Learned estimates of DFT results for known or invented materials (not simulated directly)

crystal	symmetry	system	functional	remark	result
CoPt	No. 227	-	ML-PBEsol	-	electrical resistivity at 300 K 4.21 micro-ohm cm
NbPrAl2O7	No. 74	-	ML-r²SCAN	-	G-modulus 123 GPa
cobalt(0001)/ML gallium telluride junction	-	-	ML-r2SCAN+rVV10	-	work of adhesion W_adh for rigid separation 0.98 J/m²
cubic LaPb3(100) contact on hexagonal aluminum nitride (11-20)	-	-	ML-r2SCAN+rVV10 with HSE06 band edges	this method failed a lab check	n-type SBH 2.60 eV
Na3TaO8	No. 31	-	ML-r²SCAN	-	κ_L (avg., isotopically pure, 300 K, r2SCAN-BTE) 1.37 W/mK
Zr7Rh(001)	No. 71	-	ML-r²SCAN	-	surface energy σ 1.77 J/m²
amorphous CuSi (atomic ratio Cu:Si = 76:24)	-	-	ML-r²SCAN	a learned potential made the glass	material density 7.55 g/cc
MgBeTe2	Pmc21	Be and Mg on each other's sites, charge: 0	ML-r2SCAN+rVV10	-	swap energy ΔE_swap for two nearby atoms -0.04 eV
CaCs2Cl4(310)	No. 62	from the bulk band edges	ML-HSE06	-	VBM depth below vacuum 7.67 eV
ZrSn7O16	Immm	O migration by the vacancy mechanism, charge: -2, path: the easiest	ML-HSE06 on a learned potential's paths	-	E_mig 1.29 eV
Sn2K2O3	No. 53	-	ML-HSE06	-	optical permittivity ε_opt 3.76
amorphous Zr91Cu9 oxynitride with 41% N	-	-	ML-r²SCAN	a learned potential made the glass	low-frequency dielectric constant 28.3
Pr2Mn2SiGeO10	P-1	-	ML-r2SCAN+U and HSE06	-	ε(0) 13.2
MnSc4La2SrO12	No. 59	-	ML-r2SCAN+U	without LO-TO splitting	highest Γ-point phonon frequency 743 1/cm
crystalline Cr3Pt/alumina, interfacial oxygen 7 nm⁻²	-	-	ML-r²SCAN	a learned potential made the glass	work of adhesion W_ad for rigid separation 1.57 J/m²
Au5Cu2Si	No. 63	-	ML-r²SCAN	-	intraband plasma frequency 5.36 eV
interface of In0.25Ga0.75As0.0625P0.9375 with InGaP (In content 31.25%), pseudomorphic on In0.25Ga0.75As(001)	-	-	ML-HSE06 with spin–orbit coupling	this method failed a lab check	valence band offset E_v(In0.25Ga0.75As0.0625P0.9375) − E_v(In0.3125Ga0.6875P) 0.04 eV
Yb12Ga3O4	Im-3	-	ML-r2SCAN+rVV10	-	intraband plasma frequency 1.14 eV
W2CdCuO8	No. 12	interstitial Cu diffusion, ion charge: 1, path: the easiest	ML-r2SCAN on a learned potential's paths	-	E_mig 0.79 eV
Zn8PtCa3(10-17)	No. 166	-	ML-r²SCAN	-	workfunction 3.29 eV
LuV2Al20	Fd-3m	V and Al on each other's sites, charge: 0	ML-r²SCAN	-	swap energy ΔE_swap for two nearby atoms 1.23 eV
Al7Cu2Ba3(110)	No. 221	-	ML-r²SCAN	-	surface energy σ 0.67 J/m²
BaCaNdSbO6	F-43m	-	ML-HSE06	4f levels left out	predicted band gap 5.35 eV
PdHg3CuTi5Sr	No. 6	-	ML-r²SCAN	-	intraband plasma frequency 2.01 eV